1. Al1 Be1 O4 V1 (Pnma), (100)-oriented surface: ML-RPBE ΔE_N (RPBE) 0.21 eV